| crystal | functional | remark | Φ<sub>Bn</sub> [eV] |
|---|---|---|---|
| cubic TbAs (100) contact to cubic CeO<sub>2</sub> (110) | ML-r2SCAN+rVV10 with HSE06 band edges | this method failed a lab check; 4f levels left out | 0.75 |
| cubic Ca (110) contact to tetragonal AlGaAs<sub>2</sub> (100) [zincblende (110)] | ML-r2SCAN+rVV10 with HSE06 band edges | this method failed a lab check | 0.74 |
| orthorhombic TiGe<sub>2</sub> (111) contact to orthorhombic BaTiO<sub>3</sub> (100) | ML-r2SCAN+rVV10 with HSE06 band edges | this method failed a lab check | 0.38 |
| hexagonal LaGa<sub>2</sub> (0001) contact to monoclinic HfO<sub>2</sub> (10-1) | ML-r2SCAN+rVV10 with HSE06 band edges | this method failed a lab check | 1.06 |
| hexagonal Hf<sub>5</sub>Si<sub>3</sub> (10-10) contact to trigonal Mg<sub>4</sub>Nb<sub>2</sub>O<sub>9</sub> (0001) | ML-r2SCAN+rVV10 with HSE06 band edges | this method failed a lab check | 0.38 |
| cubic ScPt<sub>3</sub> (100) contact to tetragonal CdSiAs<sub>2</sub> (110) | ML-r2SCAN+rVV10 with HSE06 band edges | this method failed a lab check | 0.66 |
| cubic Pd (110) contact to tetragonal BaSe<sub>3</sub> (001) | ML-r2SCAN+rVV10 with HSE06 band edges | this method failed a lab check | 0.77 |
| Pm-3m TmMg(100) on Pnma BiCuS2(001) | ML-r2SCAN+rVV10 with HSE06 band edges | this method failed a lab check; 4f levels left out | 0.11 |
| hexagonal ScTe (10-13) contact to triclinic Nb<sub>2</sub>Se<sub>9</sub> (010) | ML-r2SCAN+rVV10 with HSE06 band edges | this method failed a lab check | 0.70 |
| cubic YPt<sub>3</sub> (110) contact to cubic YN (100) | ML-r2SCAN+rVV10 with HSE06 band edges | this method failed a lab check | 0.07 |
| hexagonal Ti (10-11) contact to cubic InP (110) | ML-r2SCAN+rVV10 with HSE06 band edges | this method failed a lab check | 0.36 |
| cubic TiW (100) [bcc (100)] contact to cubic RbGeI<sub>3</sub> (100), coincidence cell 3 | ML-r2SCAN+rVV10 with HSE06 band edges | this method failed a lab check | 0.63 |
| Im-3m K(110) on F-43m BAs(111)B | ML-r2SCAN+rVV10 with HSE06 band edges | this method failed a lab check | 1.43 |
| tetragonal MoO<sub>2</sub> (101) contact to tetragonal FeF<sub>2</sub> (110) | ML-r2SCAN+rVV10 with HSE06 band edges | this method failed a lab check | 2.01 |
| Fm-3m Co2FeSi(110) on I41/amd NbBO4(110) | ML-r2SCAN+rVV10 with HSE06 band edges | this method failed a lab check | 0.62 |
| hexagonal NbB<sub>2</sub> (0001) contact to orthorhombic BaCu<sub>2</sub>S<sub>2</sub> (001) | ML-r2SCAN+rVV10 with HSE06 band edges | this method failed a lab check | 1.32 |
| hexagonal Zn (0001) contact to hexagonal ScAl<sub>3</sub>C<sub>3</sub> (0001) | ML-r2SCAN+rVV10 with HSE06 band edges | this method failed a lab check | 0.62 |
| cubic FeCo (110) contact to cubic La<sub>2</sub>Hf<sub>2</sub>O<sub>7</sub> (110) | ML-r2SCAN+rVV10 with HSE06 band edges | this method failed a lab check | 2.36 |
| tetragonal Sn (110) contact to hexagonal AlN (10-10) | ML-r2SCAN+rVV10 with HSE06 band edges | this method failed a lab check | 2.73 |
| P63/mmc Ti(0001) on Pm-3m CsPbBr3(110), fit 3 | ML-r2SCAN+rVV10 with HSE06 band edges | this method failed a lab check | 0.53 |
| hexagonal TaB<sub>2</sub> (0001) contact to rhombohedral Bi<sub>2</sub>GeTe<sub>4</sub> (0001) | ML-r2SCAN+rVV10 with HSE06 band edges | this method failed a lab check | -0.43 |
| cubic CoSi (110) contact to cubic ScN (100) | ML-r2SCAN+rVV10 with HSE06 band edges | this method failed a lab check | -0.03 |
| orthorhombic MoGe<sub>2</sub> (001) contact to cubic TbN (100) | ML-r2SCAN+rVV10 with HSE06 band edges | this method failed a lab check; 4f levels left out | -0.25 |
| cubic ZrRh<sub>3</sub> (110) contact to cubic C (111), coincidence cell 3 | ML-r2SCAN+rVV10 with HSE06 band edges | this method failed a lab check | 4.25 |